A fitted model's guesses for possibly hypothetical materials (not first-principles results).

When the (0001) facet of Mg (P6_3/mmc, #194) is calculated with an ML model of the study of adsorption in HSE06 (starting from r²SCAN's structures), the adsorption energy E_ads of O at the HSE06 level is -1.63 eV.